Task: estimate the ML-r2SCAN meta-GGA result for Ca2HoTaO6 (P21/c).
Answer: ω_max 795 cm⁻¹

Q: What does ML-r2SCAN meta-GGA give for Tb2O2(CN2) (P1)?
A: The ω_max is 2243 cm⁻¹.

Task: estimate the ML-r2SCAN meta-GGA result for La₁₁AlSi₆N₂₀ (Cmce).
Answer: ω_max 1000 cm⁻¹

Q: What does ML-r²SCAN+U give for Ba₄V₂O₉ (P3̄c1)?
A: The ω_max is 779 cm⁻¹.

Q: What does ML-r²SCAN+rVV10 give for Bi₄Te₅Se (Cm)?
A: The ω_max is 155 cm⁻¹.

Q: What does ML-r2SCAN meta-GGA give for Cs₃Rb₃Cd₂SnBi₂Pb₃ (P1̄)?
A: The ω_max is 170 cm⁻¹.

Task: estimate the ML-r2SCAN meta-GGA result for SrGeOS₂ (P2₁2₁2₁).
Answer: ω_max 822 cm⁻¹

Q: What does ML-r2SCAN meta-GGA give for Cr₂TiTe₄ (C2/m)?
A: The ω_max is 245 cm⁻¹.

Q: What does ML-r2SCAN meta-GGA give for Na₃AlCd₆InCu₂ (P6̄)?
A: The ω_max is 245 cm⁻¹.

Q: What does ML-r2SCAN meta-GGA give for PdTe₃ (P2/m)?
A: The ω_max is 173 cm⁻¹.

Task: estimate the ML-r²SCAN+U result for SrZn₆O₁₁ (P6₃/mmc).
Answer: ω_max 849 cm⁻¹

Q: What does ML-r2SCAN meta-GGA give for Pt5SbBi (P4/mmm)?
A: The ω_max is 175 cm⁻¹.